Estimates for ideal, clean interfaces

AlInAs2 (100) [zincblende (110)] covered by Cs2PtCl6 (110) by estimated r2SCAN+rVV10 => work of separation 0.32 J/m²
Ge (100) covered by CsAu (110) by estimated r2SCAN+rVV10 => work of separation 1.14 J/m²
Ca4Al6O13 (100) covered by YPd3 (100) by estimated r2SCAN+rVV10 (remark: this method failed a lab check: work of separation) => work of separation 1.57 J/m²
CaGe2O5 (010) covered by Mg (0001) by estimated r2SCAN+rVV10 (remark: this method failed a lab check: work of separation) => work of separation 0.78 J/m²
AlP (110) covered by LaMg3 (100) by estimated r2SCAN+rVV10 (remark: this method failed a lab check: work of separation) => work of separation 1.5 J/m²
cubic ZrO2 (111) covered by PtSi (100) by estimated r2SCAN+rVV10 (remark: this method failed a lab check: work of separation) => work of separation 1.84 J/m²
Ce (001)/SiC (110) (zinc blende structure) by estimated r2SCAN+rVV10 (remark: this method failed its lab check) => work of separation 3.2 J/m²
BeS (110) covered by TaSe3 (001) by estimated r2SCAN+rVV10 (remark: this method failed a lab check: work of separation) => work of separation 0.33 J/m²
La (001)/Nb-terminated NbB2 (0001) (aluminium diboride type) by estimated r2SCAN+rVV10 (remark: this method has passed no lab check, and failed one on pairs that react) => work of separation 2.93 J/m²
YN (100) covered by RbCl (100) by estimated r2SCAN+rVV10 => work of separation 0.28 J/m²
K2SO4 (100) covered by B13C2 (0001) by estimated r2SCAN+rVV10 (remark: this method failed a lab check: work of separation) => work of separation 0.65 J/m²
Nd2O3 (0001) covered by CsN3 (100) by estimated r2SCAN+rVV10 => work of separation 0.67 J/m²